# Output of a DFT surrogate for materials that may not exist

[ML-r2SCAN with HSE06 band edges] HfSnO4 in Cmmm, Ir dopant on a Sn site (Ir_Sn), at the allowed chemical potentials that minimize its formation energy (remark: further charges may be stable): formation energy E_f of the defect with charge -1 for a Fermi level at the top of the valence band = 3.91 eV
[ML-r2SCAN+rVV10 with HSE06 band edges] AgGa2PSe2 in I-4m2, Se vacancy (V_Se), at the allowed chemical potentials that minimize its formation energy (remark: further charges may be stable): formation energy E_f of the defect with charge -1 for a Fermi level at the top of the valence band = 2.45 eV
[ML-r2SCAN+rVV10 with HSE06 band edges] Sn3GeSe4 in Pm, As dopant on a Se site (As_Se), at the allowed chemical potentials that minimize its formation energy (remark: further charges may be stable): formation energy E_f of the defect with charge -1 for a Fermi level at the top of the valence band = 0.83 eV
[ML-r2SCAN+rVV10 with HSE06 band edges] SrIn2P2 in P63/mmc, C on P's site, in the growth that favours it most (remark: further charges may be stable): formation energy E_f of the defect with charge -1 for a Fermi level at the top of the valence band = 2.38 eV
[ML-r2SCAN with HSE06 band edges] ZnSb in Pbca, O on Sb's site, in the growth that favours it most (remark: further charges may be stable): formation energy E_f of the defect with charge -1 for a Fermi level at the top of the valence band = 2.31 eV
[ML-r2SCAN with HSE06 band edges] Ga2O3 in Pbcn, H dopant on an O site (H_O), at the allowed chemical potentials that minimize its formation energy (remark: further charges may be stable): formation energy E_f of the defect with charge -1 for a Fermi level at the top of the valence band = 7.31 eV
[ML-r2SCAN+rVV10 with HSE06 band edges] CdSnSbP in Cc, Te dopant on a Sb site (Te_Sb), at the allowed chemical potentials that minimize its formation energy (remark: further charges may be stable): formation energy E_f of the defect with charge -1 for a Fermi level at the top of the valence band = 2.05 eV
[ML-r2SCAN+rVV10 with HSE06 band edges] PtS2 in R-3m, Mg dopant on a S site (Mg_S), at the allowed chemical potentials that minimize its formation energy (remark: further charges may be stable): formation energy E_f of the defect with charge -1 for a Fermi level at the top of the valence band = 3.81 eV
[ML-r2SCAN with HSE06 band edges] CaSiO3 in Pnma, O vacancy, in the growth that favours it most (remark: further charges may be stable): formation energy E_f of the defect with charge -1 for a Fermi level at the top of the valence band = 8.64 eV
[ML-r2SCAN with HSE06 band edges] Ba3W2O9 in R-3c, H in an interstitial position (H_i), at the allowed chemical potentials that minimize its formation energy (remark: further charges may be stable): formation energy E_f of the defect with charge -1 for a Fermi level at the top of the valence band = 5.82 eV
[ML-r2SCAN+rVV10 with HSE06 band edges] Sr2GaSiP in P21/m, Mn dopant on a Sr site (Mn_Sr), at the allowed chemical potentials that minimize its formation energy (remark: further charges may be stable): formation energy E_f of the defect with charge -1 for a Fermi level at the top of the valence band = 2.57 eV